Machine-learning estimates, not calculations

ML-estimated HSE06 predicts that a complex of Re on the Hf sublattice and Y at a site normally held by Hf at nearest-neighbour separation in monoclinic HfO2 has an energy gain upon Re_Hf(0) + Y_Hf(-1) → Re_Hf–Y_Hf(-1) of 0.08 eV.

surrogate HSE06 gives a nearest-neighbor pair of substitutional Zn on the Ga sublattice and Y substituting for Ga in β-Ga2O3 [C2/m] a binding energy for Y_Ga(0) + Zn_Ga(0) → Y_Ga–Zn_Ga(0) of 0.09 eV.

ML-HSE06 gives the 1NN complex of one Cl atom in place of a host C atom with the Be_Si substitutional defect in zinc-blende SiC (remark: shallow levels aren't counted) a (+1/-1) level measured from the valence band maximum of 2.22 eV.

surrogate HSE06 predicts that an extra Fe atom between lattice sites adjacent to Li at an interstitial site in diamond cubic Si [Fd-3m] (remark: shallow levels aren't counted) has a ε(+2/+1) above the valence band maximum of 0.31 eV.

ML-HSE06 gives substitutional Be on the La sublattice next to Y substituting for La in hexagonal La2O3 a binding energy in the neutral charge state of 0.1 eV.

ML-predicted HSE gives Te on N's site next to interstitial vanadium (V, which isn't a vacancy) in wurtzite AlN [P63mc] (remark: shallow levels aren't counted) an E_CBM - E(3+/4+) of 4.41 eV.

surrogate HSE06 predicts that an extra N atom between lattice sites immediately neighbouring a single Na interstitial in m-ZrO2 has a binding energy (attraction positive) for N_i(+2) + Na_i(+1) → N_i–Na_i(+3) of -0.1 eV.

ML-predicted HSE06 gives substitutional Li on the Ga sublattice next to an O_i interstitial in wurtzite GaN [P63mc] (remark: shallow levels aren't counted) a ε(-1/-2) referenced to the valence band edge of 1.89 eV.

ML-HSE06 gives boron at an aluminum site next to magnesium on the aluminum site in rhombohedral LaAlO3 (remark: shallow levels aren't counted) a E(+2/+1) − E_VBM of 0.21 eV.

estimated HSE06 gives a nearest-neighbor pair of Na substituting for Ti and Ca at a Ti site in anatase TiO2 (remark: shallow levels aren't counted) a ε(+1/0) − E_V of 1.02 eV.

surrogate HSE06 gives the 0 state of O-site Se with an adjacent O vacancy in bixbyite In2O3 an activation energy for migration of 3.08 eV.

estimated HSE06 gives a nearest-neighbor pair of a C_i interstitial and Si on the C site in diamond (remark: shallow levels aren't counted) a transition level for 0/-1 relative to the VBM of 3.33 eV.

ML-estimated HSE06 predicts that a single Sr atom replacing Si next to the C-on-Si substitution in α-quartz SiO2 (remark: shallow levels aren't counted) has a transition level for +1/0 relative to the VBM of 1.37 eV.

estimated r2SCAN gives Ru migration by the interstitial mechanism in GaP [F-43m] (zinc-blende, charge +1) a kinetic barrier to long-range diffusion of 0.79 eV.